Approximate values: calculated results with some random noise added.

Going by approximate HSE06, the three-dimensional migration energy for Sn migration by the vacancy mechanism in In2O3 (Ia-3, bixbyite, on In's site, paired with a vacancy of In, charge -2) should be 2.83 eV.
Density functional theory with approximate r2SCAN+rVV10 with HSE06 band edges puts the valence band lineup (BiI3 measured from ZrNBr) for ZrNBr/BiI3 bilayer (remark: this method failed a lab check: barrier for holes) at about -0.07 eV.
Approximate HSE06 | As on Si's site next to interstitial H in α-quartz SiO2 (P3221) | (0/-2) charge transition level below the CBM | 0.70 eV
The entry for vacancy-mediated Pt diffusion on the Ir sublattice in fcc Ir (Fm-3m) records the approximate r2SCAN diffusion activation energy Q as 4.3 eV.
The approximate HSE06 prediction for the association energy (positive means attraction) for neutral pair from neutral constituents of a Zr dopant on an Al site neighboring a Ga dopant on an Al site in w-AlN is -0.25 eV.
The approximate r2SCAN result for the impurity energy on the Si sublattice in the first atomic plane of Si0.75Ge0.25, referenced to the principal interfacial site of B substituting for Ge or Si at the Si/Si0.75Ge0.25(001) interface (1.66×10¹⁴ per cm²) (remark: the alloy is an ordered stand-in) is 0.0 eV.
Modelling N_Ge or N_Si at the Si0.5Ge0.5/Si(110) interface (1.19×10¹⁴ per cm²) (remark: another sort of site lies lower; the alloy is an ordered stand-in) with approximate r2SCAN, one finds that the energy difference ΔE (Si site in the bulk-like region of Si0.5Ge0.5 minus main interfacial site) is 0.14 eV.
Here the energy of the highest saddle point for an impurity jump for vacancy-mediated Re diffusion on the Ta sublattice in bcc Ta (Im-3m) is given by approximate r2SCAN as about 1.80 eV.
If you need the association energy (positive means attraction) for N(S)[0] + Nb(Mo)[-1] → (N(S)–Nb(Mo))[-1] for a Nb dopant on a Mo site neighboring a N dopant on a S site in 2H-MoS2 (P6_3/mmc), approximate r2SCAN gives -0.3 eV.
Within the approximate r2SCAN+rVV10 with HSE06 band edges approximation, the valence band lineup (InGaO3 measured from MgAl2O4) for the InGaO3(0001)/MgAl2O4(111) heterojunction takes the value about -2.0 eV.
When PtSTe/MoSSe bilayer is treated with approximate r2SCAN+rVV10 with HSE06 band edges, the conduction band lineup (PtSTe measured from MoSSe) is -0.18 eV.
